Formula, Method, Remark, W_sep [J/m^2]
film of tetragonal PbTiO3(100) on hexagonal Si3N4(0001), ML-r²SCAN+rVV10, this method failed a lab check, 2.97